A fitted model's guesses

[ML-r2SCAN+rVV10 with HSE06 band edges] K2PtCl6 (111) [Fm-3m] on top of TiO2 (101) [P4_2/mnm]: valence offset (film less substrate) = -0.52 eV
[ML-r2SCAN+rVV10 with HSE06 band edges] KMgF3 (100) [Pm-3m] on top of HfS3 (001) [P2_1/m]: valence offset (film less substrate) = -2.33 eV